Surrogate-model predictions

[ML-r2SCAN+rVV10] Pm-3m LaPb3(100) on Pm-3m LaSn3(111): ideal work of separation = 1.36 J/m2
[ML-r2SCAN+rVV10] oP₁₀-CrB₄(101) on orthorhombic Cr₃C₂(100): ideal work of separation = 4.49 J/m2
[ML-r2SCAN+rVV10] cubic RbBr(100) on cubic Sc₄C₃(100): ideal work of separation = 0.72 J/m2
[ML-r2SCAN+rVV10] cubic SrHg(110) on cubic GaP(110) (remark: this method failed a lab check: work of separation): ideal work of separation = 1.56 J/m2
[ML-r2SCAN+rVV10] rhombohedral LiPb(11-20) on cubic LuNiSb(110) (remark: this method failed a lab check: work of separation): ideal work of separation = 1.45 J/m2
[ML-r2SCAN+rVV10] P42/mnm IrO2(101) on Fd-3m LiGa(111): ideal work of separation = 2.63 J/m2
[ML-r2SCAN+rVV10] hexagonal MoP(0001) on trigonal MgBr₂(0001) (remark: this method failed a lab check: work of separation): ideal work of separation = 0.51 J/m2
[ML-r2SCAN+rVV10] trigonal La₂O₂S(0001) on rhombohedral NaLuS₂(0001): ideal work of separation = 0.52 J/m2
[ML-r2SCAN+rVV10] CuAu(101) on Sc2O3(110) (bixbyite structure) (remark: this method failed a lab check: a work of adhesion's change between two substrates): ideal work of separation = 0.97 J/m2
[ML-r2SCAN+rVV10] orthorhombic LaRh(010) on cubic Xe(110) (remark: this method failed a lab check: work of separation): ideal work of separation = 0.16 J/m2
[ML-r2SCAN+rVV10] orthorhombic Cu₂SnTe₃(121) on tetragonal Pt₃Ge(101): ideal work of separation = 1.74 J/m2
[ML-r2SCAN+rVV10] orthorhombic Fe₃Al₂Si₄(010) on orthorhombic TiSi(110): ideal work of separation = 2.93 J/m2
[ML-r2SCAN+rVV10] monoclinic CuAl(001) on hexagonal BN(0001) (remark: this method failed a lab check: work of separation): ideal work of separation = 0.49 J/m2
[ML-r2SCAN+rVV10] cubic Ir(100) on tetragonal TaAs(101): ideal work of separation = 4.97 J/m2
[ML-r2SCAN+rVV10] hexagonal YGa₂(0001) on hexagonal ZnO(0001)A (remark: this method failed a lab check: work of separation): ideal work of separation = 4.36 J/m2
[ML-r2SCAN+rVV10] AlB2-type ThNi₂(10-10) on orthorhombic GeSe(100) (remark: this method failed a lab check: work of separation): ideal work of separation = 2.47 J/m2